Machine-learning estimates for possibly hypothetical materials (not first-principles results).

formula; space group; method; log-log slope of magnetic moment versus volume
Pd₃MnO₈; R3̄m; ML-r2SCAN meta-GGA; 0.22
VTl₃F₆; R3̄m; ML-r²SCAN+U; 0.00
Sn₇Co₄Zr₄; I4/mmm; ML-r2SCAN meta-GGA; 3.39
InRuSc₄; C2/c; ML-r2SCAN meta-GGA; 1.12
GaAuEu; Pnma; ML-r2SCAN meta-GGA; 0.03
Sr3Tl2MoO9; P-3m1; ML-r²SCAN+U; 0.27
Nb4GeIrN2; P-6m2; ML-r2SCAN meta-GGA; 4.82
CrCuSrF₆; I4/mmm; ML-r²SCAN+rVV10; 0.06
MnGe₇; I4/mmm; ML-r2SCAN meta-GGA; 1.23
MoY₂C₂; P4₂/mnm; ML-r2SCAN meta-GGA; 2.54
Ni₂Co₇FeZr₃; P6̄m2; ML-r2SCAN meta-GGA; 1.19
NiMo₃Ti₄; Pmmm; ML-r2SCAN meta-GGA; 8.15
W₄FeMn₃; Pbcn; ML-r2SCAN meta-GGA; 2.10
GaMn₃Cr₂; P3̄m1; ML-r2SCAN meta-GGA; 0.85
WIrCo₂Ga₂O₁₂; C2/c; ML-r²SCAN+U; 1.07
V2FeSi2; C2/m; ML-r2SCAN meta-GGA; 6.27